Estimates for ideal, clean interfaces

At the ML-estimated r²SCAN+rVV10 level, copper indium telluride (001) [I-42d] grown on calcium selenide (100) [Fm-3m] shows a W_sep of 0.3 J m⁻².

According to ML-estimated r²SCAN+rVV10, Pd(001) on TaN(110) (rock salt structure) (remark: this method has passed no lab check, and failed one on pairs that react) has a W_sep of 4.06 J m⁻².

According to ML-estimated r²SCAN+rVV10, Cd(0001) on VSi2(0001) (C40 structure) (remark: this method has passed no lab check, and failed one on pairs that react) has a W_sep of 1.41 J m⁻².

At the ML-estimated r²SCAN+rVV10 level, C2/m CuAl(001) on Fm-3m BaO(100) (remark: this method failed a lab check: work of separation) shows a W_sep of 1.3 J m⁻².

According to ML-estimated r²SCAN+rVV10, osmium monosilicide (100) [P2_13] grown on Ba2ZrS4(001) [I4/mmm] has a W_sep of 1.74 J m⁻².

At the ML-estimated r²SCAN+rVV10 level, Fm-3m PbS(110) on Pmmm KAuO2(001) shows a W_sep of 0.28 J m⁻².

According to ML-estimated r²SCAN+rVV10, Zr5Te4(100) [I4/m] grown on potassium hexafluorosilicate (110) [Fm-3m] (remark: this method failed a lab check: work of separation) has a W_sep of 0.26 J m⁻².

At the ML-estimated r²SCAN+rVV10 level, Hf(0001) on Bi2O3(010) (bismite structure) (remark: this method failed a lab check: a work of adhesion's change between two substrates) shows a W_sep of 2.77 J m⁻².

At the ML-estimated r²SCAN+rVV10 level, I4/mcm Ta5Si3(211) on Fm-3m AcH2(111) shows a W_sep of 2.02 J m⁻².

At the ML-estimated r²SCAN+rVV10 level, hafnium nitride (100) [Fm-3m] grown on zinc fluoride (110) [P4_2/mnm] (remark: this method failed a lab check: work of separation) shows a W_sep of 1.71 J m⁻².

At the ML-estimated r²SCAN+rVV10 level, Pm-3m SrMg(111) on I-42d MgSiAs2(100) (remark: this method failed a lab check: work of separation) shows a W_sep of 2.11 J m⁻².

According to ML-estimated r²SCAN+rVV10, Fm-3m Al(111) on Pa-3 CoS2(100) has a W_sep of 1.58 J m⁻².

According to ML-estimated r²SCAN+rVV10, a lead(001) coating on yttrium hexaboride (111) (calcium hexaboride type) (remark: this method has passed no lab check, and failed one on pairs that react) has a W_sep of 0.71 J m⁻².

According to ML-estimated r²SCAN+rVV10, Pm-3m LaZn(110) on P42/mnm SnO2(100) (remark: this method failed a lab check: work of separation) has a W_sep of 3.37 J m⁻².

At the ML-estimated r²SCAN+rVV10 level, niobium diselenide (0001) [P6_3/mmc] grown on niobium monoxide (100) [Pm-3m] shows a W_sep of 2.33 J m⁻².

According to ML-estimated r²SCAN+rVV10, magnesium fluoride (110) [P4_2/mnm] grown on zirconia(110) [Fm-3m] has a W_sep of 1.05 J m⁻².